Estimates for ideal, clean interfaces

orthorhombic Fe3Al2Si4(001) grown on hexagonal TaSi2(10-11) by ML-r2SCAN+rVV10 → work of separation 3.63 J m⁻²
Fm-3m HgPo(110) on Pbcn FeAl3Si2(001) by ML-r2SCAN+rVV10 → work of separation 1.93 J m⁻²